Properties predicted by machine learning for known or invented materials

ML-r2SCAN and r2SCAN+rVV10 run on ZnAl2Te3S (P1) finished: electronic polarizability = 30.7 Å³ per formula unit
ML-HSE06 hybrid DFT run on RbSn₂(AsO₄)₃ (R3̄c, rhombohedral) finished: electronic polarizability = 25.4 Å³ per formula unit
ML-r2SCAN and HSE06 run on La₆Nb₂WO₁₇ (R3̄m, rhombohedral) finished: electronic polarizability = 46.1 Å³ per formula unit
ML-r2SCAN and r2SCAN+rVV10 run on Ag₂MgGeSe₂S₂ (C2, monoclinic) finished: electronic polarizability = 29.2 Å³ per formula unit
ML-r2SCAN and r2SCAN+rVV10 run on CsRb₃La₄Se₈ (Fddd, orthorhombic) finished: electronic polarizability = 68 Å³ per formula unit
ML-HSE06 hybrid DFT run on YInSe₃ (P2₁/m, monoclinic) finished: electronic polarizability = 22.5 Å³ per formula unit
ML-HSE06 hybrid DFT run on Nd2GeO5 (C2/c) finished: electronic polarizability = 13.3 Å³ per formula unit
ML-HSE06 hybrid DFT run on NaNbCl₆ (P2₁/c, monoclinic) finished: electronic polarizability = 21.3 Å³ per formula unit
ML-r2SCAN meta-GGA run on Sr₂CrN₃ (P1̄, triclinic) finished: electronic polarizability = 14.0 Å³ per formula unit
ML-HSE06 hybrid DFT run on NaN₅ (Pnma, orthorhombic) finished: electronic polarizability = 5.23 Å³ per formula unit
ML-HSE06 hybrid DFT run on Be₃CuSiTe₂Se₂ (R3, rhombohedral) finished: electronic polarizability = 29.5 Å³ per formula unit
ML-HSE06 hybrid DFT run on VAs₂O₇ (Fdd2, orthorhombic) finished: electronic polarizability = 13.1 Å³ per formula unit
ML-HSE06 hybrid DFT run on NaYO₂ (I4₁/amd, tetragonal) finished: electronic polarizability = 5.66 Å³ per formula unit
ML-HSE06 hybrid DFT run on Y₂Lu₂MgCoW₂O₁₂ (P2₁, monoclinic) finished: electronic polarizability = 30.1 Å³ per formula unit
ML-HSE06 hybrid DFT run on MnLa₂F₆ (P1̄, triclinic) finished: electronic polarizability = 13.5 Å³ per formula unit
ML-HSE06 hybrid DFT run on Rb2NaRhF6 (Fm-3m) finished: electronic polarizability = 10.7 Å³ per formula unit
ML-HSE06 hybrid DFT run on GaIrO₃ (P3̄m1, trigonal) finished: electronic polarizability = 7.5 Å³ per formula unit
ML-HSE06 hybrid DFT run on Sc2V3Fe2TeO14 (R3) finished: electronic polarizability = 38.3 Å³ per formula unit
ML-HSE06 hybrid DFT run on Na₃YF₆ (C2, monoclinic) finished: electronic polarizability = 8.0 Å³ per formula unit
ML-HSE06 hybrid DFT run on ZnSbF₅ (Pm, monoclinic) finished: electronic polarizability = 8.0 Å³ per formula unit
ML-HSE06 hybrid DFT run on Ca3Mn2Ge4O14 (C2/c) finished: electronic polarizability = 29.9 Å³ per formula unit
ML-HSE06 hybrid DFT run on Na₂AgAlSb₂ (Cmce, orthorhombic) finished: electronic polarizability = 26.4 Å³ per formula unit
ML-HSE06 hybrid DFT run on InMo4Se8 (F-43m) finished: electronic polarizability = 48.5 Å³ per formula unit
ML-r2SCAN meta-GGA run on Ca3Ga2N4 (Pm) finished: electronic polarizability = 18.7 Å³ per formula unit